Machine-learning estimates, not calculations

Within ML-predicted HSE06, Li on Al's site next to Si on Al's site in α-Al2O3 (remark: shallow levels aren't counted) is found to have a position of the +1/0 level above the VBM of 0.88 eV. A nearest-neighbor pair of an O_N substitution and substitutional I on the N sublattice in w-AlN was studied in ML-predicted HSE06, where its pair binding energy at total charge +3 equals -0.77 eV. C at an interstitial site with an extra O atom between lattice sites as its nearest neighbour in wurtzite ZnO was studied in estimated HSE06, where its binding energy at E_F = the valence band's top equals 0.69 eV. Within surrogate HSE06, a Se_S substitution next to a vacant S site in zinc-blende ZnS [F-43m] (remark: shallow levels aren't counted) is found to have a transition level above valence band (-1/-2) of 3.1 eV. Ta on the Ga sublattice as a nearest neighbour of a single Sn atom replacing Ga in β-Ga2O3 was studied in ML-predicted HSE06 (remark: shallow levels aren't counted), where its +3/+2 ionization level above the VBM equals 2.99 eV. Within ML-predicted HSE06, C on the O site paired with a Na_Si substitution in HfSiO4 [I41/amd] is found to have a pair binding energy for a Fermi level at the conduction band's bottom of -2.58 eV. Within estimated HSE06, the first-neighbour pair formed by the Au-on-C substitution and an extra Ni atom between lattice sites in 4H-SiC is found to have a binding energy of the neutral pair of 1.42 eV. Diffusing Ag interstitials carrying total charge +2 in tetragonal ZrO2 was studied in surrogate HSE06, where its kinetic barrier to long-range diffusion equals 1.57 eV. Within ML-estimated HSE06, the Sc_Ti-Cl_i pair in anatase TiO2 is found to have a binding energy of the complex formed via Sc_Ti(-1) + Cl_i(-1) → Sc_Ti–Cl_i(-2) of 0.2 eV. Within ML-HSE06, the Al_Ga-B_Ga pair in zinc-blende GaAs is found to have a complex binding energy with E_F at the valence band's top of -0.02 eV. The C_Ti-Li_Ti pair in antiferrodistortive SrTiO3 was studied in surrogate HSE06, where its binding energy (positive if they attract) (C_Ti(+1) + Li_Ti(-1) → C_Ti–Li_Ti(0)) equals 0.68 eV. One Ga atom in an interstitial position directly beside a vacancy on the N sublattice in wurtzite GaN was studied in ML-HSE06, where its binding energy (positive if they attract) (v_N(-1) + Ga_i(+1) + e⁻ → v_N–Ga_i(-1)) equals 3.41 eV. An interstitial Na atom with P occupying one Si site as its nearest neighbour in diamond cubic Si was studied in ML-predicted HSE06 (remark: shallow levels aren't counted), where its E(+2/0) − E_VBM equals 0.84 eV. The O_N substitutional defect directly beside an interstitial Li atom in beta-Si3N4 was studied in surrogate HSE06 (remark: shallow levels aren't counted), where its thermodynamic charge transition level (0/-2) from the valence band equals 4.43 eV. Within ML-HSE06, a complex of Al replacing an In atom and an extra, interstitial N atom in bixbyite In2O3 [Ia-3] is found to have a binding energy in the neutral charge state of 0.55 eV. Within surrogate HSE06, Mn(C) diffusing via V(C) [+1] in C [Fd-3m] (diamond-cubic) is found to have a migration energy of 8.19 eV.